Crystal	Symmetry	Theory	Result
La4As3S	Cmmm	ML-DFT-r2SCAN	ħω_p 3.33 eV
K3Sc3TiS8	R-3m	ML-DFT-r2SCAN	estimated band gap Eg 1.34 eV
tetragonal Y12VSbP6Se4	I4/mmm, #139	ML-DFT-HSE06	estimated band gap Eg 0.00 eV
SrZnO2 (001) (Pnma)/Ca4As2O (001) (I4/mmm) junction	-	ML-r2SCAN+rVV10 with HSE06 band edges	Ev(SrZnO2) - Ev(Ca4As2O) -2.70 eV